Estimated by a model fitted to DFT

At the estimated HSE06 level, Te in place of one O atom paired with a Li interstitial in β-Ga2O3 shows a binding energy when E_F lies at mid-gap of 0.2 eV.